Crystal; Symmetry; Case; Theory; Remark; Result
crystalline Tl/Al2O3 gate stack, interfacial oxygen 2 nm⁻²; -; -; ML-r2SCAN; a learned potential made the glass; unrelaxed work of separation 1.45 J/m²
KxNa1−xTaO3 (x = 0.5)/SrSnO3, (001) orientation, at the in-plane lattice constant of SrTiO3; -; -; an ML model of a dielectric-dependent hybrid + SOC; this method failed a lab check; hole barrier from the first layer into the second 0.41 eV
SiGe2As2O9; C2/m; -; ML-r²SCANh; -; electronic permittivity 2.99
TiPd4In3(10-1) slab; P21/m; -; ML-r2SCAN; -; surface energy 1.16 J/m2
KMgAs; P4/nmm; -; ML-HSE06; -; electronic permittivity 5.91
crystalline Ni3Al on amorphous Al2O3; -; -; ML-r2SCAN; a learned potential made the glass; unrelaxed work of separation 1.51 J/m²
GaSb/InP1−xSbx (x = 0.625), (001) orientation, at the in-plane lattice constant of AlSb; -; -; ML-HSE06 + SOC; this method failed a lab check; electron barrier from the first layer into the second -0.37 eV
ScTiSbO6; C2/c; -; ML-r2SCAN; -; static dielectric constant 24.1
ordered Ba0.75Ca0.25MgSi0.5Ge0.5; P4mm; -; ML-r2SCAN; -; shear modulus 30.8 GPa
HfSc2Ti3Al2N4; P-3m1; neutral N vacancy, N-rich; ML-LDA; -; formation energy 4.47 eV
Sb3PS6; P21/m; -; ML-HSE06+D3; -; estimated band gap 0.95 eV
melt-quenched amorphous La30.5Zn11.9O57.6; -; -; ML-r2SCAN; a learned potential made the glass; static dielectric constant 23.7
Ba4In3P4BrF4; Cm; -; ML-r²SCAN+rVV10; -; shear modulus 25.0 GPa
Fr4Cs2Ba2MnSb4; Ibam; -; ML-HSE06; -; estimated band gap 1.35 eV
HfZr7Sc16Ta8N40; Cmc21; -; ML-r2SCAN; -; estimated band gap 0.74 eV
Mo-terminated CuAl2-type Mo2B (001)–Sn (100) interface; -; -; ML-r²SCAN+rVV10; this method failed a lab check; work of separation 3.22 J/m²
cobalt mononitride; P63/mmc; Co and N on each other's sites, charge: 0; ML-r2SCAN; -; energy to exchange two nearby atoms 8.06 eV
Pt-terminated delafossite-type PtCoO2 (0001)–Mo (110) interface; -; -; ML-r²SCAN+rVV10; this method failed a lab check; work of separation 6.32 J/m²
Ba3GeSe4(13-1) slab; Pm; from the bulk band edges; ML-r²SCAN+rVV10; -; ionization energy 4.04 eV
Ga2GeAs3Pd3; Cm; -; ML-r2SCAN; -; bulk modulus 104 GPa
Sn(100) on Ta2O5(110) (B-type pentoxide structure); -; -; ML-r²SCAN+rVV10; this method failed a lab check; work of separation 0.61 J/m²
melt-quenched amorphous NbBN (atomic ratio Nb:B:N = 18:79:3); -; -; ML-r2SCAN; a learned potential made the glass; density 5.75 g/cm³
Mg2CdSe3; Cmc21; -; ML-r2SCAN; -; electronic permittivity 4.78
CuBSeS; Cc; Si substitutional on B, at the chemical potential limit most favorable to the defect; ML-r²SCAN with HSE06 band edges; further charges may be stable; formation energy with Fermi level in mid gap 1.79 eV